Rough figures, taken from calculations and perturbed at random

{"compound": "romarchite (OSn)", "system": "Na_Sn-In_Sn complex", "method": "approximate HSE06", "association energy for neutral defects (energy cost of separating the pair) [eV]": -0.01}
{"compound": "alpha-quartz GeO2", "space_group": "P3_121", "system": "Si_Ge-Al_Ge complex", "method": "approximate HSE06", "association energy for (Al_Ge–Si_Ge)^+1 formed from Al_Ge^+1 + Si_Ge^0 (energy cost of separating the pair) [eV]": 0.4}
{"compound": "m-O2Zr", "system": "V_O-C_O complex", "method": "approximate HSE06", "association energy for (C_O–V_O)^-2 formed from C_O^-2 + V_O^0 (energy cost of separating the pair) [eV]": 0.79}
{"compound": "wurtzite GaN", "space_group": "P63mc", "system": "Mn on Ga's site next to a vacancy of N", "method": "approximate HSE06", "association energy for Fermi energy at the conduction band edge (energy cost of separating the pair) [eV]": 1.54}
{"compound": "zinc-blende GaSb", "space_group": "F-43m", "system": "Be on Ga's site next to Si on Sb's site", "method": "approximate HSE06", "association energy for Fermi energy at mid-gap (energy cost of separating the pair) [eV]": -0.17}
{"compound": "monoclinic HfO4Zr", "space_group": "Pc", "system": "V_O-Si_Hf complex, long-range-ordered alloy", "method": "approximate HSE06", "remark": "some electrons of Si_Hf(-2) may be the host's own", "association energy for (Si_Hf–V_O)^-2 formed from Si_Hf^-2 + V_O^0 (energy cost of separating the pair) [eV]": 0.86}
{"compound": "4H-CSi", "system": "Ge_Si-B_C complex", "method": "approximate HSE06", "association energy for Fermi energy at the conduction band edge (energy cost of separating the pair) [eV]": -0.2}
{"compound": "monoclinic HfO2", "system": "Y_Hf-Ca_Hf complex", "method": "approximate HSE06", "remark": "the host may rearrange around Ca_Hf–Y_Hf(0); the host may rearrange around Ca_Hf(0); the host may rearrange around Y_Hf(+1)", "association energy for Fermi level at the host's own trapped hole's level (energy cost of separating the pair) [eV]": 0.46}